Surrogate-model predictions

With ML-predicted r²SCAN+rVV10, we obtain for orthorhombic YGe(111) on top of NaCl-type holmium nitride (100) (remark: this method failed a lab check: work of separation) a work of separation of 1.34 J/m².